Machine-learning estimates, not calculations

Migration of the hafnium interstitial in 3C-SiC (#216) (charge state 0) was studied in surrogate r2SCAN, where its migration barrier equals 1.65 eV. Migration of the barium interstitial in anatase TiO2 (#141) (charge state +2) was studied in surrogate HSE06, where its migration barrier equals 1.11 eV. Within estimated HSE06, migration of the indium interstitial in rutile GeO2 (#136) (charge state +3) is found to have a migration barrier of 0.64 eV. Within surrogate r2SCAN, diffusion of the Nb_Si-v_Si complex in Si (charge state -2) is found to have a migration barrier of 1.88 eV. Diffusion of the Be_B-v_B complex in zinc-blende BN (#216) (charge state -4) was studied in surrogate r2SCAN, where its migration barrier equals 2.92 eV. Within surrogate HSE06, Pd migration by the interstitial mechanism in ZrSiO4 (I41/amd) (zircon-type, charge +2) is found to have a migration barrier of 0.81 eV. Within estimated r2SCAN, diffusion of the I_O-v_O complex in tetragonal SnO (#129) (charge state +1) is found to have a migration barrier of 2.2 eV. Within ML-estimated HSE06, diffusion of the C_O-v_O complex in tetragonal ZrO2 (#137) (charge state 0) is found to have a migration barrier of 1.82 eV. Migration of the hydrogen interstitial in ordered zinc-blende InGaAs2 (#115) (charge state -1) was studied in surrogate HSE06, where its migration barrier equals 0.74 eV. Migration of the hafnium interstitial in bixbyite Y2O3 (#206) (charge state +2) was studied in ML-estimated HSE06, where its migration barrier equals 2.23 eV. Diffusion of the Te_O-v_O complex in corundum Al2O3 (#167) (charge state +2) was studied in ML-HSE06, where its migration barrier equals 3.25 eV. Within ML-HSE06, diffusion of the P_O-v_O complex in polar orthorhombic HfO2 (#29) (charge state -1) is found to have a migration barrier of 2.96 eV. Diffusion of the K_C-v_C complex in diamond-cubic C (#227) (charge state +1) was studied in estimated r2SCAN, where its migration barrier equals 8.29 eV. Diffusion of the Re_N-v_N complex in WC-type TaN (#187) was studied in ML-r2SCAN, where its migration barrier equals 4.89 eV. Diffusion of the Lu_Mg-v_Mg complex in MgO (charge state -1) was studied in ML-predicted HSE06, where its migration barrier equals 3.03 eV. Within estimated r2SCAN, migration of the platinum interstitial in fluorite-type CaF2 (#225) (charge state +2) is found to have a migration barrier of 2.31 eV. Within ML-estimated r2SCAN, diffusion of the Fe_Be-v_Be complex in wurtzite BeO (#186) (charge state -1) is found to have a migration barrier of 2.22 eV. Within ML-HSE06, migration of the vanadium interstitial in rhombohedral YOF (#166) (charge state +2) is found to have a migration barrier of 1.56 eV. Within ML-estimated r2SCAN, migration of the beryllium interstitial in ZnTe (charge state +2) is found to have a migration barrier of 0.55 eV. Diffusion of the Nb_Ge-v_Ge complex in Ge (charge state 0) was studied in ML-predicted r2SCAN, where its migration barrier equals 1.59 eV.